Approximate values from a learned model for real and hypothetical materials (not simulated directly):

Calculations on the (100) surface plane of vanadium telluride (V2Te3) [C2/m, monoclinic] with ML-r²SCAN+rVV10 yield a vacuum work function of 4.97 eV.
Calculations on an intermetallic Na13Cd2(110) slab [P-1, triclinic] with ML-r²SCAN+rVV10 yield a vacuum work function of 2.75 eV.
Calculations on an intermetallic NiBi2Sn(001) slab [P4/mmm, tetragonal] with ML-r2SCAN yield a vacuum work function of 4.12 eV.
Calculations on the (001) surface plane of hafnium titanium carbide (HfTi2C3) [Immm, orthorhombic] with ML-r2SCAN yield a vacuum work function of 4.39 eV.
With ML-r2SCAN, we obtain for an intermetallic Cu6AlZn(100) slab [Pmm2, orthorhombic] a vacuum work function of 4.81 eV.
With ML-r2SCAN, we obtain for an intermetallic Mg5Ir(110) slab [Cmmm, orthorhombic] a vacuum work function of 3.40 eV.
With ML-PBEsol, we obtain for the (101) surface of Ce16Sc8Sb12Se9 [C2/m] a vacuum work function of 3.25 eV.
With ML-r2SCAN, we obtain for the (101) surface of ThPt2Zr2 [P4/nmm] a vacuum work function of 3.30 eV.